In place of calculations or measurements, all entries below give a machine-learned model's estimate of what the named method would yield. Some random noise has been added.

The short answer is that the ML-r2SCAN segregation energy (minimum dopant energy over interface sites minus its energy within the semiconductor) for a substitutional Si atom at the buried interface of Rh2Ge-covered Ge(111) (remark: an idealized interface) is about -0.4 eV.
The segregation energy (final minus initial energy as the dopant leaves the semiconductor interior for the best interface site) obtained with ML-r2SCAN for one B atom in place of a host Ge atom at an interface site in the Au/Ge(111) stack (remark: an idealized interface) is 0.46 eV.
[ML-r2SCAN] The interfacial segregation energy for one C atom in an interstitial position at the buried interface of Ti3Pt5-covered Si(111) (remark: an idealized interface) is -2.0 eV.
Turning to substitutional S on the Si site in the interfacial region of Sn (white tin)/Si(001) (remark: an idealized interface), the ML-r2SCAN dopant segregation energy (best interface site relative to the semiconductor interior, negative if the interface is preferred) amounts to -2.3 eV.
Using ML-r2SCAN, we find that the segregation energy (negative when the best interface site is more stable than a site inside the semiconductor) for S on a host lattice site at an interface site in the LaGe/SiGe(001) stack (remark: an idealized interface) is -1.7 eV.
Evaluating the solute segregation energy (energy with the dopant at its preferred interface site less that with it in the semiconductor) for interstitial Fe located at the SiGe(110)/ScGa boundary (remark: an idealized interface) with ML-r2SCAN gives -2.42 eV.
